Properties predicted by machine learning for known or invented materials (not simulated directly)

[ML-r2SCAN+rVV10 shifted to the HSE06 gap] Ge10SSe7Te2 (space group R3m, no. 160): n(589 nm) = 6.17
[ML-r2SCAN+rVV10 shifted to the HSE06 gap] AgHC4O4Cl6 (space group C2/c): n(589 nm) = 1.76
[ML-r2SCAN+rVV10 shifted to the HSE06 gap] Ba2Ca2SiI4 (space group R-3): n(589 nm) = 2.59
[ML-r2SCAN+rVV10 shifted to the HSE06 gap] AlLaMg2S5 (space group Cmc21, no. 36): n(589 nm) = 2.43